Approximate values from a learned model

When the monoclinic LaNbO4(110)/trigonal SiO2(10-10) heterojunction is calculated with ML-r2SCAN+rVV10 with HSE06 band edges, the valence offset (film less substrate) is 1.03 eV.
We ran ML-r2SCAN+rVV10 with HSE06 band edges on the tetragonal InGaSb2(001) [zincblende (100)]/tetragonal BaTiO3(110) heterojunction and found that its valence offset (film less substrate) is 3.45 eV.
We ran ML-r2SCAN+rVV10 with HSE06 band edges on Fm-3m KBr(100) on P41212 SiO2(101) and found that its valence offset (film less substrate) is 1.98 eV.
We ran ML-r2SCAN+rVV10 with HSE06 band edges on the orthorhombic InSbS3(001)/tetragonal CaMoO4(001) heterojunction and found that its valence offset (film less substrate) is 1.98 eV.
We ran ML-r2SCAN+rVV10 with HSE06 band edges on R-3m AgScO2(01-12) on I-4 BAsO4(100) and found that its valence offset (film less substrate) is 3.96 eV.
We ran ML-r2SCAN+rVV10 with HSE06 band edges on the orthorhombic Ag2SO4(011)/orthorhombic MgSiN2(010) heterojunction and found that its valence offset (film less substrate) is -0.61 eV.
When the cubic NaF(100)/orthorhombic OsAs2(010) heterojunction is calculated with ML-r2SCAN+rVV10 with HSE06 band edges, the valence offset (film less substrate) is -2.95 eV.
We ran ML-r2SCAN+rVV10 with HSE06 band edges on Fm-3m LiF(100) on Pm-3m KZnF3(100) and found that its valence offset (film less substrate) is -1.36 eV.
When P-31m Li2ZrF6(10-11) on I-42m Cu2ZnSiTe4(001) is calculated with ML-r2SCAN+rVV10 with HSE06 band edges, the valence offset (film less substrate) is -7.01 eV.
We ran ML-r2SCAN+rVV10 with HSE06 band edges on the cubic CaS(100)/rhombohedral LiCoO2(10-14) heterojunction and found that its valence offset (film less substrate) is 0.64 eV.
When the trigonal BaMg2Sb2(10-11)/cubic HfO2(111) heterojunction is calculated with ML-r2SCAN+rVV10 with HSE06 band edges, the valence offset (film less substrate) is 4.16 eV.
When the hexagonal Al5C3N(0001)/tetragonal ZnSnAs2(100) heterojunction is calculated with ML-r2SCAN+rVV10 with HSE06 band edges, the valence offset (film less substrate) is -0.92 eV.